Machine-learning estimates, not calculations

We ran ML-r2SCAN+rVV10 on the hexagonal Cd(0001)/hcp Er(10-10) interface and found that its work of interfacial separation is 2 J m⁻².
When I41/amd Sn(110) on R-3m Ba3P2O8(0001) is calculated with ML-r2SCAN+rVV10 (remark: this method failed a lab check: work of separation), the work of interfacial separation is 0.3 J m⁻².